According to ML-DFT-r2SCAN, the (111) NaCl-type protactinium mononitride surface has an adsorption energy of S by r2SCAN of -3.4 eV.